Machine-learning estimates, not calculations

Crystal & Symmetry & Case & Theory & Binding energy (positive if they attract) (Fermi level at mid-gap) [eV] \\
\hline
wurtzite gallium nitride & P63mc, #186 & Ta–Ge complex (Ta_Ga–Ge_Ga) & estimated HSE06 & -0.88 \\